ML estimates for materials that may not exist:

Crystal; Theory; Remark; Result
GaSb/InxGa1−xSb (x = 0.125) heterojunction grown on InAs(001); ML-HSE06 with spin–orbit coupling; this method failed a lab check; E_v(first layer) - E_v(second layer) -0.06 eV
Sb48As9Te43 glass; ML-r²SCAN+rVV10; a learned potential made the glass; per-atom formation energy 0.05 eV/atom
amorphous Sb8Ge10Te82; ML-r²SCAN+D3; a learned potential made the glass; estimated E_g excluding tail states 0.88 eV
crystalline Zr3RuC4/a-HfSiO4 stack; ML-r2SCAN; "a learned potential made the glass; this method failed a lab check"; Φ_m,eff 4.36 eV